Estimates for ideal, clean interfaces

According to ML-estimated r2SCAN+rVV10, cubic PbS(100)/cubic Ba2MgWO6(100) has a work of separation of 1.23 J/m².